## monolayer arsenene on Cd(10-10)
ML-r2SCAN+rVV10 with HSE06 band edges results
remark: this method failed a lab check
electron Schottky barrier: 0.61 eV

## Pb(110)–ML ZrS₃ interface
ML-r2SCAN+rVV10 with HSE06 band edges results
remark: this method failed a lab check
electron Schottky barrier: 0.06 eV

## Ti(101̄1)–ML MoSe₂ interface
ML-r2SCAN+rVV10 with HSE06 band edges results
remark: this method failed a lab check
electron Schottky barrier: 0.88 eV

## CoSi₂(111)–ML antimonene interface
ML-r2SCAN+rVV10 with HSE06 band edges results
remark: this method failed a lab check
electron Schottky barrier: 1.02 eV

## As(011̄2)–ML Sb₂Te₃ interface
ML-r2SCAN+rVV10 with HSE06 band edges results
remark: this method failed a lab check
electron Schottky barrier: -0.04 eV

## Pt₃Sn(111)–ML GeSe interface
ML-r2SCAN+rVV10 with HSE06 band edges results
remark: this method failed a lab check
electron Schottky barrier: 1.09 eV

## monolayer SnSe2 on TaN(110)
ML-r2SCAN+rVV10 with HSE06 band edges results
remark: this method failed a lab check
electron Schottky barrier: 0.22 eV

## Au(100)–ML ZrSe₃ interface
ML-r2SCAN+rVV10 with HSE06 band edges results
remark: this method failed a lab check
electron Schottky barrier: 0.33 eV